Estimates, from a fitted model

Columns: ML-estimated linear thermal expansion coefficient [10⁻⁶/K]; ML-estimated heat conductivity [W/(m K)]; ML-estimated enthalpy of formation ΔH_f [eV/atom]; ML-estimated melting point [K]
Pt(CN)$_2$ 17 7.0 0.29 654
Hf0.27Ta0.73C0.94 (Fm-3m) 7.2 39.6 -0.87 4032
TaBSb (F$\bar{4}$3m) 7.3 32.4 -0.39 2085
Al$_{1.99}$Y$_{0.01}$SiO$_5$ (P$\bar{1}$) 7.9 11.1 -3.38 1942
V$_6$AlSiN$_4$ 10 9.4 -1.03 2117
LiLu(WO4)2 10 3.05 -2.67 1536
Ti3Si0.68Ge0.32C2 9 33.8 -0.90 2470
intermetallic Fe$_5$Ga$_3$ 14 10.6 -0.15 1267
intermetallic Re$_{0.97}$Ag$_{0.03}$ (P6$_3$/mmc) 6.1 45.8 -0.03 3302
titanium carbide Ti$_5$C$_3$ 8.0 21.0 -0.87 2780
chromium lead selenide CrPbSe$_4$ 12 1.04 -0.44 1032
Gd$_6$SiO$_{11}$ 9 2.20 -3.74 2342
CCrCsO₄ 17 1.94 -2.04 1275
sodium yttrium gallium germanide NaY$_8$GaGe$_7$ 14 3.85 -0.89 1834
titanium strontium nitride Ti$_{0.97}$Sr$_{0.03}$N 9 43.0 -1.77 3046
SmS4Sb (I41/amd) 12 1.57 -1.09 1263
Cl₃RbSr 31 1.29 -2.63 1031
intermetallic Fe$_{0.8}$Rh$_{1.2}$ 10 39.3 -0.10 1744
intermetallic GdZn$_3$ 17 18.0 -0.37 1224
Cd$_2$S$_2$O$_7$ 9 2.58 -1.57 1134
Cs6As 54 1.23 -0.21 416
Ir0.9Rh0.1 6.7 125 0.00 2522
scandium titanium indium carbide ScTiInC 10 27.5 -0.71 1911
LuBS3 9 2.79 -1.37 1431
BaBiBrO$_2$ 18 1.14 -2.12 1325
Li5B3 25 33.3 -0.16 1051
Be$_2$CO$_4$ 11 9.8 -2.44 1305
H₂HoPd₂ 14 39.2 -0.62 1373
MgTi$_2$As$_2$O$_{10}$ 7.1 3.20 -2.42 1409
sodium vanadium nickel oxide NaVNiO$_4$ 14 3.75 -2.08 1467
europium carbide Eu$_2$C$_3$ 15 4.19 -0.27 1642
V$_6$Si$_2$Te 10 9.2 -0.48 2027